Properties predicted by machine learning for possibly hypothetical materials (not first-principles results):

| Compound | Symmetry | Functional | Result |
|---|---|---|---|
| Ca3Mg2ZnCd6O12 | P-1 | ML-r2SCAN meta-GGA | electronic permittivity by r2SCAN 4.49 |
| HgLiP4 | Cm | ML-r2SCAN meta-GGA | electronic permittivity 10.1 |
| Sc3BiS6 | P21/m | ML-HSE06 hybrid DFT | electronic permittivity 8.3 |
| Sc2SnS5 | P-3 | ML-HSE06, on the structure from r2SCAN | electronic permittivity 6.83 |